Properties predicted by machine learning.

When monoclinic AlRhS3 (space group P21/m, No. 11) is calculated with ML-r2SCAN+rVV10, the inverse volume compressibility is 37 GPa.
We ran ML-r2SCAN on orthorhombic Y7Al2Sb3 (space group Cmmm, No. 65) and found that its inverse volume compressibility is 63 GPa.
We ran ML-r2SCAN+rVV10 on rhombohedral Ni2Se3 (space group R-3m, No. 166) and found that its inverse volume compressibility is 51 GPa.
When orthorhombic CaMn2F6 (space group Pbcn, No. 60) is calculated with ML-r2SCAN+U, the inverse volume compressibility is 74 GPa.
When Ho2Ni4GaGe (space group P2/m) is calculated with ML-r2SCAN, the inverse volume compressibility is 122 GPa.
When hexagonal HfMn2Fe2AgPb (space group P-62m, No. 189) is calculated with ML-r2SCAN, the inverse volume compressibility is 96 GPa.
When tetragonal Y6AgCu (space group I4/mmm, No. 139) is calculated with ML-r2SCAN, the inverse volume compressibility is 50 GPa.
When tetragonal Hf4PdZn3 (space group P4/mmm, No. 123) is calculated with ML-r2SCAN, the inverse volume compressibility is 132 GPa.
When monoclinic MgAs2S4 (space group C2/m, No. 12) is calculated with ML-r2SCAN+rVV10, the inverse volume compressibility is 22 GPa.
We ran ML-r2SCAN on orthorhombic NaMo2O5(PO4) (space group Pmmn, No. 59) and found that its inverse volume compressibility is 43 GPa.
When tetragonal Ir5Sn6Bi (space group I4mm, No. 107) is calculated with ML-r2SCAN, the inverse volume compressibility is 152 GPa.
We ran ML-r2SCAN on tetragonal La4Rh2Ga (space group I-42d, No. 122) and found that its inverse volume compressibility is 52 GPa.